These notes report only estimates from a machine-learned model of what the named methods would give, not calculations or measurements. Some random noise has been added.

For reference, the ML-r2SCAN segregation energy per atom (most stable interface position minus a position inside the semiconductor) for the FeGe/Ge(110) interface with interstitial N (remark: an idealized interface) is about -1.76 eV.
Entry for a complex of Pt at a site normally held by Si and substitutional Sb on the Ge site at nearest-neighbour separation in SiGe (F-43m): ML-HSE06 binding energy (separated minus paired, all defects neutral) = 1.18 eV.
Using ML-r2SCAN+rVV10, we find that the work of adhesion (energy per area to part the interface into relaxed surfaces, leaving the impurity where the energy is lower) for an overlayer of Ag(001) on rock salt-type ZrN(001) with C at an areal density of 5.7 nm^-2 at the buried interface (remark: this method has passed no lab check, and failed one on pairs that react) is 1.8 J/m2.
For reference, the ML-r2SCAN interface segregation energy for a single Ru interstitial at the junction of ZrGe and Ge(001) (remark: an idealized interface) is -3.3 eV.
For RuAl(110) bonded to ζ-Fe2N-type W2C(101) with 11.8 atoms/nm² of S in between (remark: not checked against measurements), ML-r2SCAN gives the work of separation after relaxation as about 1.9 J/m².
ML-r2SCAN puts the segregation energy per atom (most stable interface position minus a position inside the semiconductor) for Hf at an interstitial site placed at the PtSn-on-Si(111) interface (remark: an idealized interface) at about -2.63 eV.
When the first-neighbour pair formed by P on a host lattice site and a substitutional P atom in diamond (remark: all defects neutral) is treated with ML-HSE06, the defect-defect binding energy is 1.0 eV.
Question: For SiGe, ordered as zinc blende (the real alloy is random) with the Na_Si substitutional defect sitting right next to one Sc atom in an interstitial position, what is the pairing energy (isolated neutral defects minus neutral pair, positive if bound) in ML-HSE06? Answer: 2.9 eV.
In ML-r2SCAN, the work of separation associated with Ir(001) in contact with TiN(001) (rock salt structure) across an interface containing F at 1/3 monolayer coverage (remark: not checked against measurements) is 0.3 J/m².
For the Ni_La substitutional defect directly beside an interstitial H atom in hexagonal La2O3, the neutral binding energy (referenced to the two isolated neutral defects, positive if pairing is favoured) expected from ML-HSE06 is about 2.26 eV.
Checked the ML-HSE06 pair binding energy (energy of the isolated neutral defects minus that of the neutral pair) for an extra Nb atom on the monolayer next to the Pd adatom in monolayer WS2 and got about 1.4 eV.
The ML-HSE06 functional places the pair dissociation energy (energy needed to split the neutral pair into isolated neutral defects) for a complex of As substituting for Ge and Pt occupying one Si site at nearest-neighbour separation in SiGe (F-43m) at 1.6 eV.
With the ML-HSE06 functional, the binding energy (drop in energy from two distant neutral defects to one neutral pair) for SiGe (F-43m) containing the Si vacancy and a single Pd atom replacing Si as nearest neighbours works out to 2.3 eV.
Here the interfacial segregation energy (energy at the preferred interface site, taking the semiconductor interior as zero) for an interstitial Pt atom at an interface site in the amorphous Ba0.8La0.2O1.1/Si(001) stack (remark: an idealized interface; a learned potential made the glass) is given by ML-r2SCAN as -0.5 eV.
The entry for an interstitial Nb atom at the plane of contact between PdSi and Si(110) (remark: an idealized interface) records the ML-r2SCAN dopant segregation energy (best interface site relative to the semiconductor interior, negative if the interface is preferred) as -1.5 eV.
